Within ML-r2SCAN, triclinic KGe2IO5F4 (P1) is found to have a F_vib(200 K) of 48 meV/atom.